Surrogate-model predictions for real and hypothetical materials.

1. W(110) on La2O3(0001) (A-type sesquioxide structure): ML-r²SCAN+rVV10 (remark: this method failed a lab check) ideal work of separation (W$_{sep}$) 1.62 J/m^2
2. MnSn$_2$F$_8$ in C2/c, no. 15: ML-r²SCAN+U m$_h$* 7.4 m_e
3. film of Zr$_6$FeAl$_2$ on c-BN(110): ML-r²SCAN with HSE06 band edges (remark: this method failed a lab check) E$_c$ − E$_F$ at the interface 3.02 eV
4. Ga$_2$AsP in R3m, no. 160, phosphorus antisite on the gallium site (PGa): ML-DD-RSH-CAM (remark: further charges may be stable) (+1/0) thermodynamic transition level above the valence band edge 1.15 eV
5. Cs2Ga3SbF14 in C2/c: ML-r2SCAN meta-GGA CBM effective mass 2.20 m_e
6. Sc$_3$Cu$_4$Ga$_2$ in P$\bar{3}$m1, no. 164: ML-r2SCAN meta-GGA bulk modulus B$_0$ 106 GPa
7. BaTaO$_2$N (barium tantalum oxynitride) in P4/mmm, no. 123: ML-r²SCANh formation energy per atom -2.60 eV atom⁻¹
8. amorphous Si83Sc17 oxynitride with 23% N: ML-r2SCAN meta-GGA (remark: a learned potential made the glass) estimated energy gap including band tails 3.36 eV
9. Ba2Ra3Sn4Bi6O30 in P-31m: ML-r²SCAN+rVV10 (remark: without LO-TO splitting) ω$_{max}$(Γ) 697 cm⁻¹
10. amorphous Hf57Lu43 oxide: ML-r²SCAN with HSE06's shift (remark: a learned potential made the glass; this method failed a lab check) estimated optical band gap E$_g$ from the Tauc plot 5.47 eV
11. Fr2NaNiF6 in I4/mmm: ML-r²SCAN+U+rVV10 CBM effective mass 6.5 m_e
12. 1L-GeS/Pt(100): ML-r²SCAN+rVV10 ideal work of separation (unrelaxed) 3.13 J/m^2
13. Ga$_4$GeO$_8$(001) [C2/m]/GaSe(0001) [P6$_3$/mmc] stack: ML-r²SCAN+rVV10 with HSE06 band edges valence band lineup (Ga$_4$GeO$_8$ measured from GaSe) -3.54 eV
14. Mg$_3$GaNi$_3$Pd$_9$(112) in I4/mmm, no. 139: ML-r2SCAN meta-GGA surface energy σ 1.57 J/m^2
15. MoSi$_2$(001) [I4/mmm]/OsAs$_2$(001) [Pnnm] stack: ML-r²SCAN+rVV10 with HSE06 band edges (remark: this method failed a lab check) E$_c$ − E$_F$ at the interface 0.72 eV
16. HgBr$_2$ (mercuric bromide) in P$\bar{3}$m1, no. 164: ML-r²SCAN+rVV10 (remark: without LO-TO splitting) ω$_{max}$(Γ) 157 cm⁻¹
17. C$_{12}$H$_{11}$N$_3$O$_2$ in P$\bar{1}$, no. 2: ML-r²SCAN+rVV10 CBM effective mass 6.7 m_e
18. Rb3Mg5Pt in Imma, (011) surface: ML-r2SCAN meta-GGA work function 2.20 eV
19. BiMgO3 in P-1, (112) surface, from the bulk band edges: ML-HSE06 hybrid DFT ionisation energy 6.93 eV
20. Ta(110) [Im$\bar{3}$m]/Rb$_2$HgO$_2$(110) [I4/mmm] stack: ML-r²SCAN+rVV10 with HSE06 band edges (remark: this method failed a lab check) E$_c$ − E$_F$ at the interface 0.57 eV
21. ZnTa$_2$N$_4$ in Ima2, no. 46: ML-HSE06 hybrid DFT estimated band gap 1.91 eV
22. Zr$_5$Al$_3$C(10$\bar{1}$0) [P6$_3$/mcm]/PbTe(100) [Fm$\bar{3}$m] stack, fit 2: ML-r²SCAN+rVV10 with HSE06 band edges (remark: this method failed a lab check) E$_c$ − E$_F$ at the interface -0.22 eV
23. amorphous B$_2$O$_3$-TiO$_2$ (46 mol% B$_2$O$_3$, balance TiO$_2$): ML-r²SCAN with HSE06's shift (remark: a learned potential made the glass; this method failed a lab check) estimated optical band gap E$_g$ from the Tauc plot 4.42 eV
24. Mo$_3$B$_2$(110) [P4/mbm]/Ta$_3$N$_5$(001) [Cmcm] stack: ML-r²SCAN+rVV10 with HSE06 band edges (remark: this method failed a lab check) E$_c$ − E$_F$ at the interface 0.16 eV